Predictions of a model fitted to DFT for known or invented materials.

Within ML-r²SCAN on a learned potential's paths, interstitial Ge diffusion in monoclinic La$_{7}$YSi$_{8}$Ge$_{8}$Pd$_{8}$ (P2, no. 3) (path: the easiest) is found to have a migration barrier of 0.47 eV.
Within ML-DFT (r2SCAN), InGaB6F24 (R-3m) is found to have an electronic permittivity of 1.87.
AlAs0.8125Sb0.1875/In0.3125Al0.6875As on GaAs(001) was studied in ML-HSE06 + spin-orbit coupling (remark: this method failed a lab check), where its hole barrier from the first layer into the second equals 0.08 eV.
Within ML-r²SCAN+rVV10, without spin-orbit coupling, averaged at 300 K, over all directions, trigonal Gd$_{2}$MoO$_{6}$ (P321, no. 150) is found to have a mean hole mass of 6.5 mₑ.
Within ML-r²SCAN+U and HSE06, Mn2(CO3)3 (P1) is found to have an electronic permittivity of 3.16.
Within ML-DFT (r2SCAN), rhombohedral Sr$_{6}$CaAl$_{2}$Zn$_{3}$ (R3m, no. 160) is found to have an estimated band gap of 0.00 eV.
The (111) face of cubic Ba$_{2}$TiWO$_{6}$ (Fm$\bar{3}$m, no. 225) was studied in an ML model of the study of adsorption in HSE06 (starting from r²SCAN+rVV10's structures), where its adsorption energy of O by HSE06 equals -1.54 eV.
a-Sn$_{0.72}$Te$_{0.23}$Zn$_{0.05}$O$_{1.95}$ was studied in ML-r²SCAN+rVV10 (remark: a learned potential made the glass), where its Young's modulus equals 101 GPa.